These calculated values have been blurred a little, so none is exact

approximate HSE06 gives an empty Si lattice site and As substituting for Si side by side in 4H-SiC (remark: As_Si–v_Si(0) can rearrange into a lower defect; As_Si–v_Si can rearrange into a lower defect; v_Si can rearrange into a lower defect) an energy gain upon As_Si(+1) + v_Si(-1) → As_Si–v_Si(0) of 0.75 eV.
approximate HSE06 gives an Al atom occupying a Ga site next to a F atom at an interstitial site in InGaZnO4 [P2/m] (an ordered alloy) (remark: Al_Ga–F_i can rearrange into a lower defect; F_i can rearrange into a lower defect) a fixed-charge binding energy (q = -1) of 0.13 eV.
approximate HSE06 gives a complex of a Ta atom occupying a Hf site and Y at a Hf site in monoclinic HfO2 a binding energy with pair and constituents neutral of 4.27 eV.
approximate HSE06 predicts that the Al_Si-F_O complex in ZrSiO4 [I41/amd] has a binding energy for Al_Si(0) + F_O(+1) → Al_Si–F_O(+1) of 0.77 eV.
approximate HSE06 gives Ag on Cd's site next to interstitial H in zinc-blende CdTe a complex binding energy with E_F at the valence band's top of 0.47 eV.
approximate HSE06 predicts that Si occupying one Al site and a vacancy on the Al sublattice side by side in θ-Al2O3 [C2/m] (remark: v_Al(-3) may not be converged) has an equilibrium binding energy at mid-gap of 1.26 eV.
approximate HSE06 gives one N atom in place of a host O atom next to the O monovacancy in rhombohedral LaAlO3 (remark: N_O–v_O(+6) may not be converged) a fixed-charge binding energy for N_O(+4) + v_O(+2) → N_O–v_O(+6) of -0.71 eV.
approximate HSE06 gives the 1NN complex of the Ga_Hf substitutional defect with N at a site normally held by O in Hf0.5Zr0.5O2 in hafnia's polar orthorhombic form, with Hf and Zr in alternate (001) planes a binding energy (positive if they attract) (Ga_Hf(-1) + N_O(+2) → Ga_Hf–N_O(+1)) of 1.72 eV.
approximate HSE06 predicts that Hf on the Y sublattice and Zr on the Y sublattice on neighbouring sites in bixbyite Y2O3 has a fixed-charge binding energy for Hf_Y(+1) + Zr_Y(+1) → Hf_Y–Zr_Y(+2) of -0.13 eV.
approximate HSE06 predicts that N on Te's site next to P on Te's site in zinc-blende ZnTe has a binding energy (positive if they attract) (N_Te(-1) + P_Te(-1) → N_Te–P_Te(-2)) of -0.37 eV.
approximate HSE06 gives sodium at a calcium site next to a V_Ca vacancy in fluorite CaF2 (remark: Na_Ca–v_Ca(-3) may not be converged) a binding energy evaluated at mid-gap of -1.44 eV.
approximate HSE06 predicts that the Al_C-P_C complex in diamond (C) has a binding energy (positive if they attract) (Al_C(0) + P_C(+1) → Al_C–P_C(+1)) of -0.89 eV.
approximate HSE06 gives Li in place of one Ga atom next to N substituting for O in β-Ga2O3 an energy gain upon Li_Ga(0) + N_O(+1) → Li_Ga–N_O(+1) of 2.72 eV.
approximate HSE06 gives Al on Zn's site next to Ga on Zn's site in wurtzite ZnO a pair binding energy at total charge +2 of -0.59 eV.
approximate HSE06 gives a single C atom replacing N adjacent to the V_N defect in c-BN (remark: C_N–v_N can rearrange into a lower defect; v_N can rearrange into a lower defect) a complex binding energy for total charge +2 of 2.05 eV.
approximate HSE06 predicts that N on O's site next to a vacancy of O in rutile SnO2 [P42/mnm] has a binding energy (Fermi level at mid-gap) of 0.08 eV.